formula	functional	remark	conduction-band offset (second layer minus the first layer) [eV]
In0.125Ga0.875N/AlN on GaN(0001)	ML-HSE06+SOC	this method failed a lab check	1.70
In0.8125Al0.1875As0.5625P0.4375–InxGa1−xAs (x = 0.5) heterointerface on a (110) In0.625Ga0.375As0.4375P0.5625 substrate	ML-HSE06+SOC	this method failed a lab check	-0.27
AlxGa1−xAs (x = 0.75)–HgxCd1−xS (x = 0.5) heterointerface on a (001) InP substrate	ML-HSE06+SOC	this method failed a lab check	-1.18
GaAs1−xSbx (x = 0.0625)–GaP heterointerface on a (110) Ge substrate	ML-HSE06+SOC	this method failed a lab check	0.15
GaP–In0.25Al0.75As0.5P0.5 heterointerface on a (001) GaAs substrate	ML-HSE06+SOC	this method failed a lab check	0.07
Cd0.25Mg0.75Se0.75Te0.25–HgxMg1−xSe (x = 0.25) heterointerface on a (001) InP substrate	ML-HSE06+SOC	this method failed a lab check	-0.54
In0.375Al0.5Ga0.125P–AlxGa1−xAs (x = 0.5) heterointerface on a (110) GaSb substrate	ML-HSE06+SOC	this method failed a lab check	-0.03
ZnxCd1−xSe (x = 0.375)–CdS0.75Se0.125Te0.125 heterointerface on a (001) InP substrate	ML-HSE06+SOC	this method failed a lab check	-0.13
ZnxMg1−xS (x = 0.6875)–ZnS1−xSex (x = 0.5) heterointerface on a (110) Ge0.9Sn0.1 substrate	ML-HSE06+SOC	this method failed a lab check	-0.18
AlAs0.75P0.25/In0.3125Al0.375Ga0.3125P on InP(001)	ML-HSE06+SOC	this method failed a lab check	0.08
ZnSe–InxAl1−xP (x = 0.75) heterointerface on a (001) GaAs substrate	ML-HSE06+SOC	this method failed a lab check	0.07
InAs1−xSbx (x = 0.0625)–HgxZn1−xTe (x = 0.5) heterointerface on a (001) In0.75Al0.25As substrate	ML-HSE06+SOC	this method failed a lab check	0.73